Surrogate-model predictions

- tetragonal CoSn2(101) on a hexagonal YCu5(10-10) substrate: ML-predicted r2SCAN+rVV10 work of separation 2.3 J/m²